Machine-learning estimates, not calculations

monoclinic Ga2O3, one Mn atom in place of a host Ga atom next to an extra Ni atom between lattice sites | ML-HSE06 (remark: shallow levels aren't counted) | E_C − ε(+2/+1) 2.26 eV
cubic In2O3, scandium on the indium site next to zinc in place of one indium atom | surrogate HSE06 (remark: shallow levels aren't counted) | ε(0/-1) measured down from the conduction band edge 1.61 eV
fluorite CaF2, Cl at a site normally held by F in the first coordination shell of interstitial Cu | estimated HSE06 (remark: shallow levels aren't counted) | +3/+2 transition level relative to the CBM (downward) 8.36 eV
zinc-blende GaAs, interstitial Li beside a S atom occupying an As site | ML-estimated HSE06 (remark: shallow levels aren't counted) | +2/0 thermodynamic level below the CBM 0.21 eV
wurtzite GaN, substitutional Hf on the Ga sublattice next to Mn replacing a Ga atom | surrogate HSE06 (remark: shallow levels aren't counted) | +1/0 thermodynamic level below the CBM 2 eV
ZrSiO4 (I41/amd), C_O-H_i pair | estimated HSE06 (remark: shallow levels aren't counted) | transition level below conduction band (+7/+5) 5.29 eV
monoclinic HfO2 (P21/c), interstitial K atom as a nearest neighbour of the Hf vacancy | ML-HSE06 (remark: shallow levels aren't counted) | E_C − ε(0/-1) 4.13 eV
α-Al2O3, La at a site normally held by Al directly beside Be at a site normally held by Al | ML-HSE06 (remark: shallow levels aren't counted) | ε(0/-1) measured down from the conduction band edge 6.37 eV
bulk 2H-WSe2, one Mg atom in place of a host W atom with the Sc_W substitutional defect as its nearest neighbour | surrogate HSE06 (remark: shallow levels aren't counted) | distance of the -2/-3 level below the conduction band 0.01 eV
hexagonal BN, Cr_i-O_i complex | ML-predicted HSE06 (remark: shallow levels aren't counted) | transition level below conduction band (0/-1) 2.3 eV
diamond cubic Si, nearest-neighbor pair of Pd in place of one Si atom and a Pd atom occupying a Si site | ML-HSE06 (remark: shallow levels aren't counted) | transition level below conduction band (-1/-2) 0.08 eV
rhombohedral perovskite LaAlO3, Zr-on-Al substitution with the V_Al defect as its nearest neighbour | estimated HSE06 (remark: shallow levels aren't counted) | +1/-2 level below the conduction band minimum 4.35 eV